Estimates for ideal, clean interfaces

Within surrogate r²SCAN+rVV10, YAg (110) with a Nb3Au (100) overlayer is found to have a work of interfacial separation of 3.13 J/m2.

FeNi3 (111) with a Cr3C (010) overlayer was studied in surrogate r²SCAN+rVV10, where its work of interfacial separation equals 5.63 J/m2.

Within surrogate r²SCAN+rVV10, NbC (100) with a TaP (103) overlayer is found to have a work of interfacial separation of 1.66 J/m2.

Ti (10-11) with a TbHg (111) overlayer was studied in surrogate r²SCAN+rVV10, where its work of interfacial separation equals 2.99 J/m2.